# Values estimated by a neural network for real and hypothetical materials (not first-principles results)

* Ir2O in P-31m: ML-r²SCAN electron-phonon resistivity at 300 K 23.7 μΩ cm
* AlTaO3 in C2/m: ML-r²SCAN shear modulus μ 102 GPa